Learned estimates of DFT results for materials that may not exist (not first-principles results):

* rhombohedral AlIn2RhO6 (space group No. 146): ML-r2SCAN meta-GGA predicted band-gap energy 1.78 eV
* Sn–In–Al–Zn–O glass (13.8 at.% Sn, 12.7 at.% In, 6.1 at.% Al, 5.8 at.% Zn and 61.6 at.% O): ML-r2SCAN meta-GGA (remark: a learned potential made the glass) εs 14.3
* monoclinic CuCrTiO4 (space group No. 4), neutral V_Cr center, μ_Cr at the Cr-rich limit: ML-r2SCAN meta-GGA E_form 4.73 eV
* BaLa2O4 (space group Pnma): ML-r2SCAN+rVV10 formation energy per atom -3.49 eV atom⁻¹
* GaGeTe glass (atomic ratio Ga:Ge:Te = 12:9:79): ML-r2SCAN+rVV10 (remark: a learned potential made the glass) Young's modulus E 21.1 GPa
* SiTeSe glass (atomic ratio Si:Te:Se = 26:27:47): an ML model of a learned potential volumetric mass density 3.72 g/cm3
* tetragonal ZrSc2Ti2NbC2 (space group No. 139), neutral V_C center, μ_C at the C-rich limit: ML-r2SCAN meta-GGA E_form 2.57 eV
* Sr2YAg5S6 (space group C2/m), (10-1) surface: ML-r2SCAN meta-GGA surface energy per unit area 0.47 J m⁻²